ML estimates (not first-principles results):

Formula  Space group  Case  Method  Remark  (+/0) donor level above the valence band [eV]
BiSc(AlO3)2  R-3, rhombohedral  substitutional Pb on the Bi site  ML-r²SCAN with HSE06 band edges  further charges may be stable  1.21